{"formula": "two-layer SiTa2Te4", "xc": "ML-r2SCAN+rVV10", "remark": "this method failed a lab check", "energy per unit area required to separate the layers [J m⁻²]": 0.34}
{"formula": "MgCa3Sn4O12", "sg": "Pm, #6", "xc": "ML-r2SCAN, quasi-harmonic to first order", "average linear CTE at 300 K (r2SCAN) [ppm/K]": 8}
{"formula": "Al2BiIrSe6", "sg": "P-1", "case": "(100) surface", "xc": "ML-r2SCAN", "IP [eV]": 5.2}
{"formula": "I in Mo at 550 K", "xc": "ML-r2SCAN", "grain boundary segregation free energy [eV]": -1.8}
{"formula": "Ca3LaGaSb4", "sg": "Cc, #9", "case": "T/K = 300", "xc": "ML-r2SCAN", "lattice thermal conductivity without isotope scattering [W/(m·K)]": 1.1}
{"formula": "Co3TaO6", "sg": "R3, #146", "xc": "ML-r2SCAN+U", "formation energy per atom [eV atom⁻¹]": -1.9}
{"formula": "LiScSi", "sg": "F-43m, #216", "xc": "ML-r2SCAN", "shear modulus [GPa]": 37}
{"formula": "Sc31SbO32(O2)16", "sg": "Cm", "xc": "ML-HSE06", "estimated bandgap energy [eV]": 4.9}
{"formula": "crystalline HfTaC2 on amorphous HfO2", "xc": "ML-r2SCAN", "remark": "a learned potential made the glass", "work of separation W_sep without relaxation [J m⁻²]": 2.0}
{"formula": "A15 Nb3Te(111) with a fcc Pt(110) overlayer", "xc": "ML-r2SCAN+rVV10", "remark": "this method failed a lab check", "work per unit area to separate the interface into two free surfaces [J m⁻²]": 5.7}
{"formula": "Mo2Ir2N (10-13) surface", "sg": "P6_3/mmc, #194", "xc": "ML-PBEsol", "work function [eV]": 4.9}
{"formula": "W with O in solid solution (850 K)", "xc": "ML-r2SCAN", "grain boundary segregation free energy [eV]": -3.1}
{"formula": "AcMnGaO5 (021) surface", "sg": "Pbam, #55", "xc": "ML-r2SCAN+U", "surface energy per unit area [J m⁻²]": 1.2}
{"formula": "Zr3Co/SiGe(001)", "xc": "ML-r2SCAN", "specific interfacial energy [J m⁻²]": -0.8}
{"formula": "I4/mmm Na4OI2(001) on Pnma Sr3SiO(010)", "xc": "ML-r2SCAN+rVV10", "remark": "this method failed a lab check", "work per unit area to separate the interface into two free surfaces [J m⁻²]": 0.4}
{"formula": "P63/mmc Pt2Si3(0001) on Ibam Ba2ZnBi2(011)", "xc": "ML-r2SCAN+rVV10 with HSE06 band edges", "remark": "this method failed a lab check", "n-type SBH [eV]": 0.3}
{"formula": "Pbcn AlTaO4(001) on P42/mnm TiO2(110)", "xc": "ML-r2SCAN+rVV10 with HSE06 band edges", "valence band offset ΔEv (positive if lower in TiO2) [eV]": -0.7}
{"formula": "CsInSe2", "sg": "Pna2_1, #33", "xc": "ML-r2SCAN", "high-frequency dielectric constant ε∞ (r2SCAN)": 4.6}
{"formula": "Sm3CuGa3", "sg": "C2/m, #12", "xc": "ML-r2SCAN+rVV10", "formation energy per atom [eV atom⁻¹]": -0.6}
{"formula": "Co with Tl in solid solution (550 K)", "xc": "ML-r2SCAN", "grain boundary segregation free energy [eV]": -0.9}
{"formula": "I41/amd ZrSiO4(100) on P63/mmc MoTe2(0001)", "xc": "ML-r2SCAN+rVV10", "remark": "this method failed a lab check", "work per unit area to separate the interface into two free surfaces [J m⁻²]": 0.4}
{"formula": "Sr2AgTaO6", "sg": "P21/m", "case": "(10-1) surface", "xc": "ML-r2SCAN", "surface energy per unit area [J m⁻²]": 1.0}
{"formula": "Ir(111)–Ca-terminated CaSnO3(010) (orthorhombic perovskite structure) interface", "xc": "ML-r2SCAN+rVV10", "remark": "this method failed a lab check", "reversible work per unit area to separate the interface into two free surfaces [J m⁻²]": 1.1}
{"formula": "amorphous Sb22Se38Ag21Te19", "xc": "ML-r2SCAN with HSE06's shift", "remark": "a learned potential made the glass; this method failed a lab check", "estimated Tauc optical gap [eV]": 0.8}
{"formula": "W2B on c-BN(001)", "xc": "ML-r2SCAN with HSE06 band edges", "remark": "this method failed a lab check", "n-type SBH [eV]": 3.0}
{"formula": "non-crystalline As–Sb–Se (28 at.% As, 13 at.% Sb and 59 at.% Se)", "xc": "ML-HSE06", "remark": "a learned potential made the glass", "estimated electronic gap not counting tail states [eV]": 2.1}
{"formula": "FeTiN", "sg": "Cmmm", "xc": "ML-r2SCAN", "electrical resistivity at 300 K [μΩ-cm]": 32}
{"formula": "In0.8125Ga0.1875As0.5625P0.4375–In0.625Ga0.375As0.5625Sb0.4375 heterointerface, strained to GaAs (001)", "xc": "ML-HSE06 with spin–orbit coupling", "remark": "this method failed a lab check", "valence band offset ΔEv (positive if lower in In0.625Ga0.375As0.5625Sb0.4375) [eV]": -0.8}
{"formula": "Y4GaB2C2", "sg": "Imma, #74", "case": "neutral gallium vacancy, Ga-rich", "xc": "ML-r2SCAN", "energy of formation [eV]": 1.6}
{"formula": "bcc Na(100) on top of cubic Cu3TaSe4(100)", "xc": "ML-r2SCAN+rVV10 with HSE06 band edges", "remark": "this method failed a lab check", "n-type SBH [eV]": 0.4}
{"formula": "Be2Ge2As3P", "sg": "C2", "case": "C on P's site", "xc": "ML-r2SCAN with HSE06 band edges", "remark": "further charges may be stable", "E(0/-1) - E_VBM [eV]": 0.0}
{"formula": "GdPd2In (111) surface", "sg": "Fm-3m, #225", "xc": "ML-r2SCAN", "work function [eV]": 4.1}